Compound  Theory  Remark  Work of separation [J/m²]
VN(001) (rock salt structure)–Ag(111) interface  ML-r2SCAN+rVV10  this method failed a lab check  1.3
OsB2(110) (ruthenium diboride structure)–Os(0001) interface  ML-r2SCAN+rVV10  this method failed a lab check  4.7
NbN(001) (rock salt structure)–Ag(111) interface  ML-r2SCAN+rVV10  this method failed a lab check  1.6
Mo(110) on MoB2(01−12) (rhombohedral MoB2 structure)  ML-r2SCAN+rVV10  this method failed a lab check  4.5